Machine-learning estimates, not calculations

Task: estimate the ML-r2SCAN+rVV10 result for tetragonal BiOCl (001)/orthorhombic BaSiN2 (010).
Answer: work of separation 0.5 J/m²

Q: What does ML-r2SCAN+rVV10 give for tetragonal Nb4N5 (100)/L12 ThRh3 (100)?
A: The work of separation is 3.5 J/m².

Q: What does ML-r2SCAN+rVV10 give for P63/mmc Ti3AlC2(0001) on P-421m BaTe3(100) (remark: this method failed a lab check: work of separation)?
A: The work of separation is 3.3 J/m².

Task: estimate the ML-r2SCAN+rVV10 result for the orthorhombic perovskite-structured YAlO3 (001)/Sc (0001) interface (remark: this method failed a lab check: a work of adhesion's change between two substrates).
Answer: work of separation 2.5 J/m²

Q: What does ML-r2SCAN+rVV10 give for P4132 Nb3Al2C(110) on R-3m B(11-20) (remark: this method failed a lab check: work of separation)?
A: The work of separation is 3.9 J/m².

Q: What does ML-r2SCAN+rVV10 give for zircon-type CaCrO4 (101)/cubic MnS (100)?
A: The work of separation is 0.8 J/m².

Task: estimate the ML-r2SCAN+rVV10 result for hexagonal Cr2AlC (0001)/orthorhombic Cu2SnTe3 (101).
Answer: work of separation 2.7 J/m²

Q: What does ML-r2SCAN+rVV10 give for tetragonal BaHI (001)/B1 MgO (100)?
A: The work of separation is 0.2 J/m².

Q: What does ML-r2SCAN+rVV10 give for L12 ThRh3 (110)/orthorhombic LaLuO3 (100) (remark: this method failed a lab check: work of separation)?
A: The work of separation is 2.3 J/m².

Q: What does ML-r2SCAN+rVV10 give for orthorhombic Pd3Te2 (010)/tetragonal BaWO4 (001) (remark: this method failed a lab check: work of separation)?
A: The work of separation is 0.6 J/m².

Task: estimate the ML-r2SCAN+rVV10 result for hexagonal Si3N4 (10-10)/rhombohedral NaInSe2 (10-14).
Answer: work of separation 1.2 J/m²

Q: What does ML-r2SCAN+rVV10 give for RuAl(110) on TaN(110) (rock salt structure) (remark: this method has passed no lab check, and failed one on pairs that react)?
A: The work of separation is 4.2 J/m².

Q: What does ML-r2SCAN+rVV10 give for P63/mmc Tm(10-11) on P63/mmc Tb(0001)?
A: The work of separation is 2 J/m².

Q: What does ML-r2SCAN+rVV10 give for orthorhombic IrSi (101)/wurtzite-stannite Cu2CdSiSe4 (010) (remark: this method failed a lab check: work of separation)?
A: The work of separation is 1.1 J/m².

Q: What does ML-r2SCAN+rVV10 give for P63/mmc PtSb(10-10) on I-42d ZnSiAs2(101) (remark: this method failed a lab check: work of separation)?
A: The work of separation is 0.9 J/m².

Q: What does ML-r2SCAN+rVV10 give for cubic CoCr2O4 (110)/cubic CsBr (110)?
A: The work of separation is 0.5 J/m².

Task: estimate the ML-r2SCAN+rVV10 result for Fd-3m CoAl2O4(100) on Fm-3m KF(100).
Answer: work of separation 1 J/m²

Q: What does ML-r2SCAN+rVV10 give for P63/mmc WSe2(0001) on Pm-3m RbGeI3(110)?
A: The work of separation is 0.2 J/m².

Q: What does ML-r2SCAN+rVV10 give for hexagonal Zr (0001)/hexagonal NdGa2 (10-12)?
A: The work of separation is 2.8 J/m².

Q: What does ML-r2SCAN+rVV10 give for tetragonal Ni3P (110)/hexagonal Tm (10-11)?
A: The work of separation is 3.6 J/m².

Task: estimate the ML-r2SCAN+rVV10 result for cubic InP (100)/cubic CdSe (100).
Answer: work of separation 2.5 J/m²

Task: estimate the ML-r2SCAN+rVV10 result for orthorhombic PtSi (100)/orthorhombic FeSe2 (010) (remark: this method failed a lab check: work of separation).
Answer: work of separation 1.5 J/m²

Q: What does ML-r2SCAN+rVV10 give for orthorhombic YCuS2 (001)/trigonal Pr2O2S (0001)?
A: The work of separation is 0.6 J/m².

Task: estimate the ML-r2SCAN+rVV10 result for monoclinic As2Te3 (100)/orthorhombic perovskite BaTiO3 (100).
Answer: work of separation 0.3 J/m²